* RbBaBr3 (Cmcm): ML-DFT-r2SCAN mean lattice thermal conductivity with one isotope of each element at 300 K by the Boltzmann equation in r2SCAN 0.48 W/(m K)
* Cs7Ba3Be3P3O17 (P63/m), temperature: 300: ML-DFT-r2SCAN mean lattice thermal conductivity with one isotope of each element at 300 K by the Boltzmann equation in r2SCAN 0.80 W/(m K)
* SbAsS3 (C2/m): ML-r²SCAN+rVV10 mean lattice thermal conductivity with one isotope of each element at 300 K by the Boltzmann equation in r2SCAN 1.51 W/(m K)
* VW2Se2S4 (P3m1), T = 300 K: ML-DFT-r2SCAN isotopically pure lattice thermal conductivity 70 W/(m K)
* Cs2CN2 (C2/m), T = 300 K: ML-DFT-r2SCAN isotopically pure lattice thermal conductivity 1.00 W/(m K)
* Sr2VO4F (Pc), T = 300 K: ML-DFT-r2SCAN isotopically pure lattice thermal conductivity 1.50 W/(m K)
* SrMnBr6 (P-31c), at 300 K: ML-r²SCAN+U isotopically pure lattice thermal conductivity 0.60 W/(m K)
* Na2CuCl4 (C2/m), temperature: 300: ML-r²SCAN+rVV10 mean lattice thermal conductivity with one isotope of each element at 300 K by the Boltzmann equation in r2SCAN 1.22 W/(m K)
* La11Y5O24 (C2), temperature: 300: ML-DFT-r2SCAN mean lattice thermal conductivity with one isotope of each element at 300 K by the Boltzmann equation in r2SCAN 6.0 W/(m K)
* SnGe3O6 (R3), temperature: 300: ML-DFT-r2SCAN mean lattice thermal conductivity with one isotope of each element at 300 K by the Boltzmann equation in r2SCAN 12.7 W/(m K)
* Sr6Th3Ga2Cu6Ag2S19 (Pna2_1): ML-r²SCAN+rVV10 mean lattice thermal conductivity with one isotope of each element at 300 K by the Boltzmann equation in r2SCAN 0.75 W/(m K)
* C11H16O6 (P21): ML-DFT-r2SCAN mean lattice thermal conductivity with one isotope of each element at 300 K by the Boltzmann equation in r2SCAN 1.12 W/(m K)
* Sr4W4Mo3N14 (P-6m2), temperature: 300: ML-DFT-r2SCAN mean lattice thermal conductivity with one isotope of each element at 300 K by the Boltzmann equation in r2SCAN 30.8 W/(m K)
* Cu2NiF6 (C2/c), T = 300 K: ML-r²SCAN+U isotopically pure lattice thermal conductivity 2.79 W/(m K)
* Rb9In4As7 (F-43m), at 300 K: ML-r²SCAN+rVV10 isotopically pure lattice thermal conductivity 0.40 W/(m K)
* CsTaI6 (C2/c), T = 300 K: ML-r²SCAN+rVV10 isotopically pure lattice thermal conductivity 0.34 W/(m K)
* Tm2TeO6 (P4_2/mnm): ML-DFT-r2SCAN mean lattice thermal conductivity with one isotope of each element at 300 K by the Boltzmann equation in r2SCAN 13.8 W/(m K)
* Rb4KTl3Br8 (R-3m), T = 300 K: ML-r²SCAN+rVV10 isotopically pure lattice thermal conductivity 0.45 W/(m K)
* Y2SnSe5 (C2/c), T = 300 K: ML-DFT-r2SCAN isotopically pure lattice thermal conductivity 1.16 W/(m K)
* Li2ZrMn5Mo2O11 (P-1), at 300 K: ML-r²SCAN+U isotopically pure lattice thermal conductivity 4.0 W/(m K)
* Rb2Ta2Te3Se (Pm): ML-r²SCAN+rVV10 mean lattice thermal conductivity with one isotope of each element at 300 K by the Boltzmann equation in r2SCAN 1.48 W/(m K)
* COSe (P2_13): ML-DFT-r2SCAN mean lattice thermal conductivity with one isotope of each element at 300 K by the Boltzmann equation in r2SCAN 0.92 W/(m K)
* Cu2Cd2O5 (I4_1/amd), T = 300 K: ML-DFT-r2SCAN isotopically pure lattice thermal conductivity 7.1 W/(m K)
* sodium iodate (R3c), temperature: 300: ML-DFT-r2SCAN mean lattice thermal conductivity with one isotope of each element at 300 K by the Boltzmann equation in r2SCAN 1.42 W/(m K)